Estimated by a model fitted to DFT

Formula & Functional & Remark & Ideal work of separation [J/m^2] \\
\hline
LiB$_{3}$O$_{5}$(100) with a TiSe(10$\bar{1}$0) overlayer & estimated r²SCAN+rVV10 & this method failed a lab check: work of separation & 0.56 \\
Y$_{4}$C$_{5}$(110) with an Os(0001) overlayer & estimated r²SCAN+rVV10 & - & 3.03 \\